Surrogate-model predictions for materials that may not exist

At the ML-r2SCAN+SOC level, CaMgCl₄ in I4₁/a, tetragonal shows a linear-in-k valence-band spin-splitting parameter of 0.0000 eV Å.

According to ML-r2SCAN+SOC, NiW2Se4Cl2 in P-3m1 has a linear-in-k valence-band spin-splitting parameter of 0.0000 eV Å.

At the ML-r2SCAN+SOC level, Sm₂EuBeO₅ in P4₂/mcm, tetragonal shows a linear-in-k valence-band spin-splitting parameter of 0.0000 eV Å.

According to ML-r2SCAN+SOC, SrSnBr₄ in C2/m, monoclinic has a linear-in-k valence-band spin-splitting parameter of 0.0000 eV Å.

At the ML-r2SCAN+SOC level, Ba2GdSbO6 in Fm-3m shows a linear-in-k valence-band spin-splitting parameter of 0.0000 eV Å.

According to ML-r2SCAN+SOC, Rb₂V₈O₂₁ in P1, triclinic has a linear-in-k valence-band spin-splitting parameter of 0.0572 eV Å.

At the ML-r2SCAN+SOC level, Y₂NiS₄ in Ibam, orthorhombic shows a linear-in-k valence-band spin-splitting parameter of 0.0000 eV Å.

According to ML-r2SCAN+SOC, NaAgThCl₆ in I4/m, tetragonal has a linear-in-k valence-band spin-splitting parameter of 0.0000 eV Å.

At the ML-r2SCAN+SOC level, KPt₂Se₄ in P2/m, monoclinic shows a linear-in-k valence-band spin-splitting parameter of 0.0000 eV Å.

According to ML-r2SCAN+SOC, ZrTa2O7 in Ima2 has a linear-in-k valence-band spin-splitting parameter of 0.0814 eV Å.

According to ML-r2SCAN+SOC, InGeS₃ in P3̄1m, trigonal has a linear-in-k valence-band spin-splitting parameter of 0.0000 eV Å.

At the ML-r2SCAN+SOC level, CsRbTiSe₃ in C2/m, monoclinic shows a linear-in-k valence-band spin-splitting parameter of 0.0000 eV Å.